Estimates, from a fitted model

Columns: ML-estimated C11 [GPa]; ML-estimated thermal conductivity [W/(m K)]; ML-estimated Young's modulus [GPa]
Ag0.91Au0.09: 138, 296, 92
Cs2SeBr6: 19.3, 0.498, 18.1
Nb5Mo3: 340, 90, 172
ReHO4: 38.3, 2.61, 27.4
CdF3Na: 116, 2.27, 58
Sb0.9P0.1: 95, 7.3, 60
DyV0.98Nb0.02O3 (Pm-3m): 325, 4.54, 222
Cu2MnSi: 153, 26.9, 128
Ca1.43La0.57CrWO6 (Fm-3m): 291, 3.02, 208
LaO2 (Fm-3m): 241, 8.5, 166
PtSnFe: 166, 18.7, 100
Y0.25Hf0.75O1.909 (Fm-3m): 367, 2.06, 246
Ti0.57V0.43 (Im-3m): 148, 13.1, 80
ZrSe1.6Te0.4O8: 101, 2.51, 76
SrH2S2: 38.5, 3.91, 26.7
TmKO2: 208, 5.5, 142
Tm0.95Zr0.05Pd2Si2: 208, 28.9, 144
AuIn: 92, 63, 62
CoRb: 23.0, 12.8, 10.2
RhCo8: 262, 102, 216
Ti3Al0.99In0.01: 177, 9.6, 152
Al0.72Sc0.28N: 309, 10.9, 246
Ni8In4Eu3: 123, 17.9, 90
H6CrN4: 35.2, 4.15, 38.7